Machine-learning estimates, not calculations

Calculations on interstitial H next to a Si_i interstitial in c-Si with ML-HSE06 yield a binding energy in the neutral charge state of 2.33 eV.
Calculations on the P_N-Y_Al pair in wurtzite AlN with ML-predicted HSE06 yield a binding energy (positive if they attract) (between neutral defects) of -0.26 eV.
Calculations on the Y_Ga-V_Ga pair in wurtzite GaN (P63mc) with surrogate HSE06 yield a binding energy (positive if they attract) (Y_Ga(0) + v_Ga(-1) → Y_Ga–v_Ga(-1)) of 0.53 eV.
With ML-predicted HSE06, we obtain for F on O's site next to interstitial vanadium (V, which isn't a vacancy) in HfO2 (Pca21) a binding energy (positive if they attract) (F_O(-1) + vanadium_i(-3) → F_O–vanadium_i(-4)) of 0.76 eV.
With estimated HSE06, we obtain for Mo in place of one Ga atom paired with P substituting for Ga in beta-Ga2O3 (C2/m) a pair binding energy at total charge +2 of 0.14 eV.